Wherever a method is named below, the value is a machine-learned estimate of what it would give, not a calculation or measurement. Some random noise has been added.

Surrogate r2SCAN+rVV10 puts the work of separation (relaxed, with the impurity staying on whichever surface gives the lower energy) for the Ag(001)/baddeleyite-type ZrO2(-111) interface with Mg at 5.6 atoms per nm² (remark: this method failed a lab check: a work of adhesion's change between two substrates) at 1.3 J/m².
If you need the film-substrate work of separation (including relaxation, with the impurity remaining on the surface where it is more stable) for Ni(001) on β-gallia-type Ga2O3(010) with 0.41 ML of N between them (remark: not checked against measurements), surrogate r2SCAN gives 1.1 J/m².
If you need the film-substrate work of separation (including relaxation, with the impurity remaining on the surface where it is more stable) for an overlayer of Mg(0001) on NbC(001) (rock salt structure) with 2.7 F atoms per square nanometre at the buried interface (remark: not checked against measurements), surrogate r2SCAN gives 1.2 J/m².
Within surrogate r2SCAN, the work of separation (relaxed separated slabs minus the joined interface, per unit area, with the impurity on its preferred side) for a layer of Pd(111) on a substrate of X2 oxyorthosilicate-type Y2SiO5(001) with 4.1 Mn atoms per square nanometre sandwiched between them (remark: not checked against measurements) comes to about 1.9 J/m².
Applied to the TiN(001)/Ta2C(01-11) (anti-CdI2 structure) stack with 5.7 atoms/nm² of C between the layers (remark: not checked against measurements), surrogate r2SCAN gives the work of separation as 1.23 J/m2.
The predicted work of separation (relaxed separated slabs minus the joined interface, per unit area, with the impurity on its preferred side) for the Ni(001)/X2 oxyorthosilicate-type Y2SiO5(001) boundary decorated with 4.1e14 atoms/cm² of B (remark: not checked against measurements), using surrogate r2SCAN, is 1.41 J/m2.
This section concerns the Pt(111)/CaF2(111) (fluorite structure) interface after the addition of an amount of F equivalent to 0.85 ML (remark: this method failed a lab check: a work of adhesion's change between two substrates), whose relaxed work of separation (cost per unit area of detaching the film, with the impurity on the more favourable face) in surrogate r2SCAN+rVV10 is about 0.5 J/m2.
For the separation energy per unit area (after relaxation, impurity kept on the side that minimizes the energy) for the NiAl(110)/Hf-ended orthorhombic perovskite-type SrHfO3(101) interface after the addition of B at a dose of 1.2e15 cm^-2 (remark: this method failed a lab check: a work of adhesion's change between two substrates), the surrogate r2SCAN+rVV10 value is about 2.0 J/m².
The surrogate r2SCAN+rVV10 result for the relaxed work of separation (cost per unit area of detaching the film, with the impurity on the more favourable face) of Nb(110) on LiTaO3(10-10) (lithium niobate structure) with an amount of H equivalent to 0.83 ML between them (remark: this method failed a lab check: a work of adhesion's change between two substrates) is 1.45 J/m².
For the relaxed work of separation of an overlayer of Mo(110) on CrB-type NbB(010) with Cl impurities at 1.2e15 cm⁻² at the buried interface (remark: this method has passed no lab check, and failed one on pairs that react), surrogate r2SCAN+rVV10 yields about 1.9 J/m².
Method: surrogate r2SCAN+rVV10; property: relaxed work of separation (impurity left on the energetically preferred surface); structure: a layer of Ir(111) on a substrate of ZrO2(-111) (baddeleyite structure) with 2.3 N atoms per square nanometre sandwiched between them (remark: this method failed a lab check: a work of adhesion's change between two substrates); value: 0.9 J/m2.
Applied to the Ag(111)/Ta2O5(100) (B-type pentoxide structure) stack with 6.6e14 B atoms per square centimetre between the layers (remark: this method failed a lab check: a work of adhesion's change between two substrates), surrogate r2SCAN+rVV10 gives the relaxed separation energy per unit area as about 1.2 J/m2.
This section concerns the In(101)/B-type pentoxide-type Ta2O5(111) junction incorporating S impurities at 9.0e14 cm⁻² (remark: not checked against measurements), whose relaxed interfacial work of separation in surrogate r2SCAN is about 0.03 J/m².
Surrogate r2SCAN+rVV10 interfacial work of separation for a layer of In(101) on a substrate of TaN(110) (rock salt structure) with B at 0.73 monolayer coverage sandwiched between them (remark: this method has passed no lab check, and failed one on pairs that react): 1.6 J/m2.
The surrogate r2SCAN result for the relaxed interfacial work of separation of the Sb(0001)/MnP-type NiGe(011) interface after the addition of Al at a coverage of 1.33 ML (remark: not checked against measurements) is 0.45 J/m2.
Here the relaxed work of separation (impurity left on the energetically preferred surface) for Ag(111) on rutile-type GeO2(101) with F at a coverage of 0.83 ML between them (remark: this method failed a lab check: a work of adhesion's change between two substrates) is given by surrogate r2SCAN+rVV10 as 1.7 J/m2.
Q: What is the surrogate r2SCAN+rVV10 work of separation for In(101) in contact with δ-MoN-type MoN(0001) across an interface containing Cl at a coverage of 0.92 ML (remark: this method has passed no lab check, and failed one on pairs that react)? A: about 0.9 J/m2.
For Ta(110) on Ti-ended Mn5Si3-type Ti5Si3(0001) with 4.2e14 Cr atoms per square centimetre between them (remark: not checked against measurements), the surrogate r2SCAN interfacial work of separation (both surfaces relaxed, impurity retained by the one that binds it more strongly) is 3.9 J/m².
